Crystal  Space group  Functional  Shear modulus G [GPa]
Ge3MoN4  P-6m2  ML-DFT-r2SCAN  62